Calculated results with some random noise added

Crystal  Space group  Case  Theory  Remark  Result
alpha-quartz SiO2  P3221  nearest-neighbor pair of P at a Si site and B on the Si site  approximate HSE06  the host may rearrange around B_Si–P_Si(-2)  0/-2 ionization level above the VBM 6.65 eV
wurtzite BeO  -  one H atom in an interstitial position directly beside B occupying one Be site  approximate HSE06  B_Be–H_i(-4) may not be converged  fixed-charge binding energy for B_Be(-3) + H_i(-1) → B_Be–H_i(-4) 0.78 eV
zircon, ZrSiO4  -  H at an interstitial site directly beside an empty Zr lattice site  approximate HSE06  the host may rearrange around v_Zr–H_i(0); the host may rearrange around v_Zr(0)  neutral binding energy 6.29 eV
SiC  F-43m  mobile interstitial Br, q = +1, 3C  approximate r2SCAN  r2SCAN's barrier changed by -0.31 eV from the smaller supercell to the larger, so it may not be converged in the cell's size; In r2SCAN a form with the displaced host atom further from the guest, or the host further rearranged, lies up to 0.4 eV below the lowest compact form  energy barrier for diffusion (excluding formation) (in all three dimensions) 1.46 eV
β-Ga2O3  -  Ge substituting for Ga paired with S at an O site  approximate HSE06  Ge_Ga–S_O(+5) may not be converged; the host may rearrange around Ge_Ga–S_O(+5); S_O(+4) may not be converged; the host may rearrange around S_O(+4)  binding energy (positive if they attract) (Ge_Ga(+1) + S_O(+4) → Ge_Ga–S_O(+5)) -1.12 eV
zinc-blende InP  F-43m  Si in place of one In atom next to the In vacancy  approximate HSE06  Si_In–v_In(+1) can rearrange into a lower defect; the host may rearrange around Si_In–v_In(+1); Si_In–v_In can rearrange into a lower defect  +1/0 ionization level above the VBM 0.3 eV
zinc-blende GaAs  F-43m  nearest-neighbor pair of Sn replacing a Ga atom and Mg replacing a Ga atom  approximate HSE06  -  neutral binding energy 1.98 eV
rutile SnO2  -  Zn on the Sn site  approximate HSE06  -  0/-1 level below the conduction band minimum 1.5 eV
GaSb  -  Ga-site Zn with an adjacent Ga vacancy carrying total charge -4, zinc-blende  approximate HSE06  The guest and the vacancy have formal charges of one sign, so they may repel, and be kept together only by the definition  hopping barrier for long-range diffusion (in all three dimensions) 1.86 eV
wurtzite AlN  P63mc  C_N-Zr_Al pair  approximate HSE06  C_N–Zr_Al(+4) may not be converged  +4/+3 ionization level above the VBM -0.36 eV
cubic In2O3  -  Sn at a site normally held by In in the first coordination shell of one F atom in an interstitial position  approximate HSE06  F_i can rearrange into a lower defect  binding energy, neutral complex from neutral partners 2.56 eV
bulk hexagonal BN  -  complex of silicon in place of one boron atom and a vacant boron site  approximate HSE06  Si_B–v_B(-3) may not be converged  transition level above valence band (-2/-3) 5.17 eV
silicon  -  Au on Si's site next to B on Si's site  approximate HSE06  -  binding energy (positive if they attract) (Au_Si(0) + B_Si(-1) → Au_Si–B_Si(-1)) 0.13 eV
alpha-Al2O3  R-3c  1NN complex of Mg occupying one Al site with the N-on-O substitution  approximate HSE06  Mg_Al–N_O(-2) is lower with its parts further apart  position of the -1/-2 level above the VBM 3.99 eV
wurtzite GaN  P63mc  Mn on Ga's site next to a vacancy of N  approximate HSE06  -  binding energy with pair and constituents neutral 2.88 eV
Hf0.5Zr0.5O2 in hafnia's polar orthorhombic form, with Hf and Zr in alternate (001) planes  -  Y_Zr substitutional defect immediately neighbouring W occupying one Hf site  approximate HSE06  -  binding energy (positive if they attract) (W_Hf(0) + Y_Zr(-1) → W_Hf–Y_Zr(-1)) 0.06 eV
tungstenite (WS2)  P63/mmc  nearest-neighbor pair of an O atom occupying a S site and a Cl atom occupying a S site  approximate HSE06  -  +1/0 transition level relative to the CBM (downward) -0.1 eV
InGaZnO4  P2/m  complex of a Ga_Zn substitution and a missing In atom, an ordered alloy  approximate HSE06  Ga_Zn–v_In(+2) can rearrange into a lower defect; the host may rearrange around Ga_Zn–v_In(+2); a lower state of Ga_Zn–v_In(+2) may be missing; Ga_Zn–v_In can rearrange into a lower defect; the host may rearrange around v_In(0)  fixed-charge binding energy for Ga_Zn(+1) + v_In(0) + h⁺ → Ga_Zn–v_In(+2) 0.82 eV
BAs  -  F on interstitial sites in the -1 charge state, zinc-blende  approximate HSE06  -  hopping barrier for long-range diffusion (in all three dimensions) 1.09 eV
monoclinic HfO2  P21/c  Lu on Hf's site next to Ta on Hf's site  approximate HSE06  -  defect-pair binding energy for Lu_Hf(-1) + Ta_Hf(+1) → Lu_Hf–Ta_Hf(0) 0.64 eV
LiTaO3  R3c  vacancy-mediated F diffusion, rhombohedral, on O's site, paired with a vacancy of O, charge +3  approximate r2SCAN  The guest and the vacancy have formal charges of one sign, so they may repel, and be kept together only by the definition  long-range migration barrier (in all three dimensions) 0.67 eV
wurtzite ZnO  P63mc  extra, interstitial zinc atom beside copper substituting for zinc  approximate HSE06  -  complex binding energy with E_F at the conduction band's bottom 2.26 eV
tetragonal SrTiO3  -  As_i [+5]  approximate r2SCAN  -  migration energy (in all three dimensions) 1.34 eV
rhombohedral perovskite LaAlO3  -  N at a site normally held by O paired with the V_O defect at nearest-neighbour distance  approximate HSE06  -  binding energy (positive if they attract) (N_O(-1) + v_O(0) → N_O–v_O(-1)) -0.05 eV
YF3  Pnma  P migration by the interstitial mechanism, orthorhombic, charge +5  approximate HSE06  1 of the search's elastic bands or relaxations gave no result, which could hide a lower path  hopping barrier for long-range diffusion (along [0 1 0]) 3.04 eV
Si2N2O  Cmc21  N on O's site next to N on O's site  approximate HSE06  -  binding energy when E_F lies at the conduction band's bottom -0.93 eV
rutile GeO2  P42/mnm  N on the O sublattice paired with the O monovacancy at nearest-neighbour distance  approximate HSE06  N_O–v_O(+4) may not be converged  transition level above valence band (+4/+2) 0.38 eV
A-type La2O3  -  F on O's site next to Sr on La's site  approximate HSE06  -  (0/-2) level measured from the valence band maximum 4.95 eV
Ir  Fm-3m  Ir-site Co with an adjacent Ir vacancy, fcc  approximate r2SCAN  -  hopping barrier for long-range diffusion (in all three dimensions) 2.39 eV
cuprite (Cu2O)  -  Cl_O-Zn_Cu complex  approximate HSE06  -  reaction energy gain for Cl_O(+1) + Zn_Cu(0) → Cl_O–Zn_Cu(+1) 0.15 eV
diamond  -  O on C moving with a neighbouring V_C with charge -1, unpaired electrons: 3  approximate r2SCAN  The lowest form's or the saddle's largest moves, in the smaller cell and then in HSE06, add up to over 0.8 Å, so HSE06's value is less sure; If the spin changes on the way, to 1 unpaired electrons, the barrier in r2SCAN could be as low as 4.81 eV; If the spin changes on the way, to 1 unpaired electrons, the barrier in HSE06 could be as low as 5.16 eV  migration barrier (in all three dimensions) 5.04 eV
fcc Cu  -  He_i  approximate r2SCAN  -  migration energy (in all three dimensions) 0.2 eV